Output of a DFT surrogate for known or invented materials.

Calculations on PtIr3 (space group I4/mmm) with ML-GGA-PBEsol yield a phonon-limited resistivity at 300 K of 8.3 μΩ cm.